# Surrogate-model predictions for real and hypothetical materials

With ML-DFT-r2SCAN, we obtain for Sc2GeMo2W2S20 (P1, #1) an energy of formation of -0.8 eV per atom.

With ML-DFT-r2SCAN, we obtain for ThCu2Sn (P63/mmc, #194) an energy of formation of -0.4 eV per atom.

Calculations on Sc6Zn7Pd2Rh3 (Pm, #6) with ML-DFT-r2SCAN yield an energy of formation of -0.7 eV per atom.

With ML-DFT-r2SCAN, we obtain for MgZr(BO3)2 (R-3) an energy of formation of -3.1 eV per atom.

With ML-r2SCAN+rVV10, we obtain for Zr2Sc6AgTe5P (C2/m) an energy of formation of -1.2 eV per atom.

With ML-DFT-r2SCAN, we obtain for Ra3Zn3Ge2S2O16 (P-1, #2) an energy of formation of -2.1 eV per atom.

Calculations on CaTh(BO3)2 (Pmc21) with ML-DFT-HSE06 yield an energy of formation of -3.2 eV per atom.

With ML-DFT-r2SCAN, we obtain for Rb2PbZnF6 (Fm-3m, #225) an energy of formation of -2.7 eV per atom.

Calculations on FrHg2F7 (Cmmm, #65) with ML-r2SCAN+rVV10 yield an energy of formation of -1.7 eV per atom.

Calculations on Li3B4O6N (Cc, #9) with ML-optB86b-vdW yield an energy of formation of -2.3 eV per atom.

Calculations on Li6MnAl2W2O12 (Cm) with ML-r2SCAN+U yield an energy of formation of -2.5 eV per atom.

With ML-r2SCAN+rVV10, we obtain for magnesium indium selenide (I-4, #82) an energy of formation of -0.9 eV per atom.

Calculations on ScY3Sb4 (Pm-3m) with ML-DFT-r2SCAN yield an energy of formation of -1.3 eV per atom.

Calculations on LaSbSeO3 (F-43m, #216) with ML-r2SCAN+rVV10 yield an energy of formation of -2.1 eV per atom.

Calculations on Nb5Ni (C2/m, #12) with ML-DFT-r2SCAN yield an energy of formation of 0.0 eV per atom.

Calculations on C20H14I2N4O2 (P-1, #2) with ML-r2SCAN+rVV10 yield an energy of formation of 0.0 eV per atom.